The following values are all machine-learning estimates of the named functional's results, rather than calculations or measurements. Some random noise has been added.

Question: For an extra C atom between lattice sites bound to the vacancy-centred InV cluster in germanium (remark: all defects neutral), what is the stepwise interstitial binding energy in surrogate HSE06? Answer: 4.2 eV.
For a single vanadium interstitial added to a complex of one vacancy and four Zn on adjoining lattice sites in silicon (remark: all defects neutral), the incremental interstitial binding energy at the surrogate HSE06 level of theory is 2.0 eV.
The surrogate HSE06 prediction for the neutral binding energy (referenced to the two isolated neutral defects, positive if pairing is favoured) of the nearest-neighbour pair of interstitial Fe and Mn occupying one Ge site in SiGe is 1.7 eV.
The surrogate HSE06 functional places the defect-defect binding energy for Ag on the Ge sublattice and Pt at a site normally held by Ge on neighbouring sites in Ge (Fd-3m) (remark: all defects neutral) at 0.2 eV.
With the surrogate HSE06 functional, the total complex binding energy (summed formation energies of the neutral constituents minus that of the neutral cluster) for a cluster of one Be and one Al substituted next to a vacancy in Si works out to 3.2 eV.
In the surrogate HSE06 description of substitutional Zr on the Si site immediately neighbouring the Ca_Ge substitutional defect in SiGe, the complex binding energy (sum of the two neutral formation energies minus that of the neutral pair) is 2.58 eV.
